Calculated results with some random noise added

approximate HSE06 predicts that substitutional Mg on the Si sublattice beside substitutional Be on the Si sublattice in 4H-SiC has a ε(-1/-2) referenced to the valence band edge of 1.19 eV.